Rough figures, taken from calculations and perturbed at random.

The approximate DFT-r2SCAN migration barrier (in all three dimensions) for vacancy-assisted diffusion of substitutional boron on silicon sites in 3C-SiC (F-43m, q = 0, unpaired electrons: 1) is 6.93 eV.
For reference, the approximate r2SCAN+rVV10 with HSE06 band edges hole barrier from the lower sheet into the upper for a GeSe/SnSb₂Te₄ van der Waals heterostructure (remark: this method failed a lab check: barrier for holes) is -0.1 eV.
The entry for Cl as an interstitial at the interface of Al0.5Ga0.5As on GaAs(001) (1.56×10¹⁴ per cm²) records the approximate DFT-r2SCAN shift of the band offsets (Al0.5Ga0.5As less GaAs) as 0.05 eV.
For a defect pair of a boron substitutional and a sulfur substitutional in diamond cubic Si, the approximate DFT-HSE06 binding energy (positive if they attract) (B_Si(-1) + S_Si(+2) → B_Si–S_Si(+1)) is about 0.45 eV.
Based on approximate DFT-r2SCAN, the migration barrier (within the (0 0 1) plane) for Inᵢ migration in wurtzite GaN (P6₃mc, q = +1) (remark: In r2SCAN a form with the displaced host atom further from the guest, or the host further rearranged, lies up to 0.2 eV below the lowest compact form) is estimated at about 1.16 eV.
For vacancy-assisted diffusion of substitutional magnesium on titanium sites in hcp Ti (P6₃/mmc), the activation energy of diffusion expected from approximate DFT-r2SCAN is about 2.30 eV.
Within the approximate r2SCAN+rVV10 with HSE06 band edges approximation, the valence offset (film less substrate) for Li₂ZrF₆(10-10)/HgCdO₂(11-1) takes the value about -3.97 eV.
The entry for PdGa₅ on AlGaN₂(000-1) (remark: this method failed its lab check) records the approximate r2SCAN with HSE06 band edges electron barrier as 2.04 eV.
Using approximate r2SCAN+rVV10, we find that the unrelaxed work of separation for monolayer GeSe/Ta₂Se is 0.0 J/m².
The entry for I4/mmm VNi3(101) on Pm-3m Fe4N(110) records the approximate r2SCAN+rVV10 work of separation as 5.08 J/m².
